- amorphous SiO₂/HfO₂ with a mixed-oxide dipole layer (50% Ga, 50% Nb, 3.6×10¹⁴ cations/cm²): ML-r2SCAN (remark: a learned potential made the glass; this method failed a lab check; the HfO2 is largely crystalline) shift in threshold voltage 0.00 V